Estimates, from a fitted model

Columns: ML-estimated thermal conductivity κ [W/(m K)]; ML-estimated volume per atom [Å³ per atom]
Ni2.1Zn0.9N2 = 13.8 10.14
CuKSO₄F (C2/c) = 2.02 13.36
Ho₀.₀₅₆Zr₁.₀₆₄Ir₀.₉₈Sb₀.₉ = 5.9 20.4
Pr3In5O12 = 5.1 14.01
AgTl₃S₂ = 0.455 25.8
Li₂ZrTe₀.₉₆Si₀.₀₄O₆ = 4.24 10.62
FeNiSb (Fm-3m) = 20.5 15.70
RhFeO₃ (Pnma) = 9.8 10.09
DySbO = 13.2 20.5
Nb₂TeO = 14.5 16.93
Mn₂TmP₁₂ = 4.79 16.32
Cl₆Cs₄Eu = 0.67 39.0
Cs₆BSb₃ = 0.50 44.1
Zn₀.₃Cd₀.₇Ga₂S₄ = 2.49 21.9
Zr0.71Y0.29O1.926 = 2.85 12.19
ZnSrS₂ = 1.79 22.6